Machine-learning estimates for possibly hypothetical materials (not simulated directly)

With ML-DFT-HSE06, we obtain for Y6AgGe4 (Cmcm) a predicted VBM–CBM gap of 0.00 eV. Calculations on monolayer h-BN on Ir(111) with ML-r2SCAN+rVV10 yield an unrelaxed work of separation W_sep of 0.44 J/m^2. Calculations on a Ni₁₂AlO₂₆(3-1-21) slab (R-3) with ML-DFT-r2SCAN yield a surface energy of 1.06 J/m^2. With ML-DFT-r2SCAN, we obtain for SrMg₂B₇BrO₁₃ (Pmm2) (at 300 K) an isotopically pure lattice thermal conductivity of 4.9 W m⁻¹ K⁻¹. With ML-r2SCAN with HSE06 band edges, we obtain for O vacancy in Ag2Al2Se3O (C2) (in the growth that favours it most) (remark: further charges may be stable) a ΔH_f (E_F = E_VBM + E_g/2) of 1.67 eV. Calculations on a ScRhO₃(130) slab (Cmcm) with ML-DFT-r2SCAN yield a surface energy of 1.55 J/m^2. With ML-DFT-r2SCAN, we obtain for a neutral vacant Ge site in HfTa₂Ti₂GeC₃ (P1) (Ge-rich) an E_f of 2.25 eV. With ML-DFT-r2SCAN, we obtain for Sr2NpTi3SnO13 (Pc) a compression modulus of 139 GPa. Calculations on H₁₄C₁₀Br₆N₃O (P2) (at 300 K) with ML-DFT-r2SCAN yield an isotopically pure lattice thermal conductivity of 0.87 W m⁻¹ K⁻¹. Calculations on Ca₂Mn₈Nb₂C₉ (I4/m) with ML-DFT-r2SCAN yield a compression modulus of 147 GPa. Calculations on Ni₄MnRe₂W₄TeO₂₆ (P-1) with ML-r2SCAN+U+rVV10 yield a modulus of rigidity (G) of 35.7 GPa. With ML-DFT-r2SCAN, we obtain for a CsTlCdSiTe₄(110) slab (C2/c) a surface energy of 0.13 J/m^2. Calculations on KNH2 (P21/m) with ML-DFT-r2SCAN yield a hole mass of 2.31 mₑ. With ML-DFT-r2SCAN, we obtain for a neutral vacant N site in InTi₃N₃ (P6₃/mmc) (N-rich) an E_f of 2.96 eV. With ML-DFT-r2SCAN, we obtain for La₅GeSi₂ (I4/mcm) a modulus of rigidity (G) of 25.6 GPa. With ML-r2SCAN+rVV10, we obtain for LaGa₂(0001) on top of SrMg₂Bi₂(0001) (remark: this method failed a lab check) a work of separation of 1.49 J/m^2.